Learned estimates of DFT results for real and hypothetical materials.

With ML-DFT-r2SCAN, we obtain for YUSe3 (space group Pnma) a formation energy of -1.9 eV per atom.